Formula  Theory  Interface energy [J/m²]
HfNi2Si2 deposited on In2AsP (001)  ML-DFT (r2SCAN)  0.80
tungsten deposited on zinc oxide (000-1)  ML-DFT (r2SCAN)  -0.02
Ti5Ge3 deposited on O-terminated diamond (111)  ML-DFT (r2SCAN)  -5.75
RhSn2 deposited on boron arsenide (001)  ML-DFT (r2SCAN)  0.80
MoNi4 deposited on SiGe (110)  ML-DFT (r2SCAN)  -0.22
Ti5Sn3 deposited on Cd2SeTe (001)  ML-DFT (r2SCAN)  -0.06
zinc deposited on F-terminated diamond (001)  ML-DFT (r2SCAN)  -3.48
palladium diarsenide deposited on gallium antimonide (001)  ML-DFT (r2SCAN)  0.66
niobium disilicide deposited on InGaP2 (001)  ML-DFT (r2SCAN)  1.23
ytterbium deposited on gallium antimonide (110)  ML-DFT (r2SCAN)  -2.41
Rh3Te2 deposited on silicon (110), with Hf segregated at the interface  ML-DFT (r2SCAN)  -1.03
zinc deposited on N-terminated diamond (110)  ML-DFT (r2SCAN)  4.93
Au3Cu on ZnTe(001)  ML-DFT (r2SCAN)  0.70
titanium monoboride deposited on gallium nitride (0001)  ML-DFT (r2SCAN)  -0.36
ScPt deposited on cadmium sulfide (10-10)  ML-DFT (r2SCAN)  -0.63
AuCu3 deposited on gallium antimonide (001)  ML-DFT (r2SCAN)  0.75
ZrCu5 deposited on SiGe (001)  ML-DFT (r2SCAN)  0.38
LaGe on In2AsP(110)  ML-DFT (r2SCAN)  -0.58
V3B2 deposited on cadmium sulfide (10-10)  ML-DFT (r2SCAN)  1.09
calcium digermanide deposited on cadmium telluride (001)  ML-DFT (r2SCAN)  -0.85
ScAg deposited on β-Ga2O3 (-201)  ML-DFT (r2SCAN)  -5.02
dizirconium silicide deposited on gallium phosphide (001)  ML-DFT (r2SCAN)  0.06
CuGa2 on diamond(111)  ML-DFT (r2SCAN)  3.14
ZrNi2Si2 deposited on diamond (001)  ML-DFT (r2SCAN)  3.93
palladium deposited on diamond (001)  ML-DFT (r2SCAN)  3.70
Sc5Sn3 on CdSe(10-10)  ML-DFT (r2SCAN)  -1.24
triiron silicide deposited on AlGaAs2 (001)  ML-DFT (r2SCAN)  2.14
ZrCu5 on InAlAs2(001)  ML-DFT (r2SCAN)  0.45
La5Si3 on GaN(10-10)  ML-DFT (r2SCAN)  0.08
NbSi2 on Cd2SeTe(110)  ML-DFT (r2SCAN)  1.50
Zr on O-terminated diamond(001)  ML-DFT (r2SCAN)  -6.50
Zr3Cu4Si2 deposited on gallium antimonide (110)  ML-DFT (r2SCAN)  0.64